TlY(AsO4)2 (I-4m2), (001) surface, from the bulk band edges; ML-r2SCAN+U; E_vac − E_VBM 7.90 eV